Estimates for ideal, clean interfaces

ML-predicted r2SCAN+rVV10 predicts that the oP₁₀-CrB₄ (100)/orthorhombic Bi₂GeO₅ (110) interface (remark: this method failed a lab check: work of separation) has a work of interfacial separation of 3.2 J/m^2.

ML-predicted r2SCAN+rVV10 gives the hcp Os (101̄1)/hexagonal MgB₂ (101̄1) interface a work of interfacial separation of 4.5 J/m^2.

ML-predicted r2SCAN+rVV10 predicts that the trigonal Ti₂O (101̄0)/cubic Mo₃Si (100) interface has a work of interfacial separation of 5.42 J/m^2.

ML-predicted r2SCAN+rVV10 predicts that the hexagonal Mg (0001)/cubic RuSi (100) interface (remark: this method failed a lab check: work of separation) has a work of interfacial separation of 2.47 J/m^2.

ML-predicted r2SCAN+rVV10 gives the cubic KMgF₃ (100)/tetragonal Sr₂TiO₄ (001) interface a work of interfacial separation of 1.94 J/m^2.

ML-predicted r2SCAN+rVV10 gives I4/mcm Ta2Ni(211) on Pnma Cr3C2(001) a work of interfacial separation of 5.51 J/m^2.

ML-predicted r2SCAN+rVV10 gives the hexagonal Hf (101̄1)/hexagonal Zr₅Si₃ (101̄0) interface a work of interfacial separation of 3.68 J/m^2.

ML-predicted r2SCAN+rVV10 gives Fm-3m Ac(100) on Fm-3m SrSe(100) (remark: this method failed a lab check: work of separation) a work of interfacial separation of 0.66 J/m^2.

ML-predicted r2SCAN+rVV10 predicts that the rhombohedral BaTiO₃ (112̄0)/tetragonal HgI₂ (001) interface has a work of interfacial separation of 0.32 J/m^2.

ML-predicted r2SCAN+rVV10 predicts that the CsCl-type ThTe (111)/β-Mo₂N (101) interface has a work of interfacial separation of 3.28 J/m^2.

ML-predicted r2SCAN+rVV10 gives Fm-3m PtSn2(111) on I41md TaP(103) a work of interfacial separation of 1.17 J/m^2.

ML-predicted r2SCAN+rVV10 predicts that the rhombohedral BaSnF₆ (011̄2)/tetragonal Zr₃GeO₈ (001) interface has a work of interfacial separation of 1.13 J/m^2.

ML-predicted r2SCAN+rVV10 gives the rhombohedral NaBiO₃ (0001)/rock-salt KH (100) interface a work of interfacial separation of 0.57 J/m^2.

ML-predicted r2SCAN+rVV10 predicts that the cubic PtSn₂ (111)/hexagonal MoS₂ (0001) interface (remark: this method failed a lab check: work of separation) has a work of interfacial separation of 0.43 J/m^2.

ML-predicted r2SCAN+rVV10 gives the cubic MgAu (100)/cubic Si (110) interface (remark: this method failed a lab check: work of separation) a work of interfacial separation of 2.22 J/m^2.

ML-predicted r2SCAN+rVV10 predicts that the hexagonal ScB₂ (101̄1)/bcc Nb (110) interface has a work of interfacial separation of 4.07 J/m^2.

ML-predicted r2SCAN+rVV10 gives the cubic YMg (100)/orthorhombic K₂Se₃ (110) interface (remark: this method failed a lab check: work of separation) a work of interfacial separation of 3.47 J/m^2.

ML-predicted r2SCAN+rVV10 gives the chalcopyrite CuBS₂ (101)/ferroelectric orthorhombic HfO₂ (100) interface a work of interfacial separation of 0.9 J/m^2.

ML-predicted r2SCAN+rVV10 gives Fddd RuGa2(001) on F-43m ZnSe(111)A a work of interfacial separation of 1.05 J/m^2.

ML-predicted r2SCAN+rVV10 predicts that the tetragonal Hf₅Te₄ (110)/tetragonal Pd₄S (100) interface has a work of interfacial separation of 2.49 J/m^2.

ML-predicted r2SCAN+rVV10 gives R-3m Sb2Te2Se(0001) on F-43m InP(111)B a work of interfacial separation of 0.33 J/m^2.

ML-predicted r2SCAN+rVV10 gives W (110) in contact with Si-ended RuSi (111) (remark: this method has passed no lab check, and failed one on pairs that react) a work of separation (WoS) of 4.38 J/m^2.

ML-predicted r2SCAN+rVV10 predicts that Pnnm PtGe2(010) on I4/mcm Mo2B(101) has a work of interfacial separation of 3.34 J/m^2.

ML-predicted r2SCAN+rVV10 gives Rh (001) in contact with α-cristobalite-type SiO₂ (001) (remark: this method failed a lab check: a work of adhesion's change between two substrates) a work of separation (WoS) of 2.19 J/m^2.